Estimated by a model fitted to DFT

Q: What does surrogate HSE06 give for the V_Si–As_C center in 4H-CSi (P63mc) (remark: shallow levels aren't counted)?
A: The ε(+1/0) − Ev is 0.45 eV.

Task: estimate the estimated HSE06 result for the V_O–Cl_O center in A-type La2O3 (remark: shallow levels aren't counted).
Answer: ε(-1/-2) − Ev 5.05 eV

Task: estimate the ML-predicted HSE06 result for the Hf_Y–C_Y center in cubic O3Y2 (Ia-3) (remark: shallow levels aren't counted).
Answer: ε(-3/-4) − Ev 5.25 eV

Task: estimate the ML-predicted HSE06 result for O on N's site next to interstitial Mn in wurtzite AlN (P63mc) (remark: shallow levels aren't counted).
Answer: ε(0/-1) − Ev 5.09 eV

Task: estimate the surrogate HSE06 result for the C_i–P_Si center in Si (remark: shallow levels aren't counted).
Answer: ε(0/-1) − Ev 0.89 eV

Q: What does surrogate HSE06 give for the Si_Hf–Cu_Hf center in baddeleyite-type HfO2 (remark: shallow levels aren't counted)?
A: The ε(+1/0) − Ev is 0.61 eV.

Q: What does ML-predicted HSE06 give for Br on the As site paired with the Ga vacancy in zinc-blende GaAs (remark: shallow levels aren't counted)?
A: The ε(0/-1) − Ev is 0.26 eV.